## Pb2MoS (space group R-3m)
ML-r2SCAN+rVV10 results
shear elastic modulus: 24 GPa

## VNi2 (space group Immm), (017) surface
ML-DFT (r2SCAN) results
E_surf: 2.7 J/m2

## Zn2GeO4 (space group Pnma), Al-for-Ge substitution, in the growth regime where the defect forms most readily
ML-r2SCAN with HSE06 band edges results
remark: further charges may be stable
ΔHf (EF = E_VBM + Eg/2): 1.6 eV

## GaAs/Cd0.25Zn0.75Se heterostructure on a (001) GaP substrate
ML-HSE06 + SOC results
remark: this method failed a lab check
valence band offset (GaAs relative to Zn0.75Cd0.25Se): 0.8 eV